At the ML-DFT (r2SCAN) level, the (001) surface of La2Zr3As4 [C2/m] shows a work function of 2.9 eV.
At the ML-DFT (r2SCAN) level, the (202̄1) surface plane of YCo₃Si₂ [P6/mmm] shows a work function of 4.1 eV.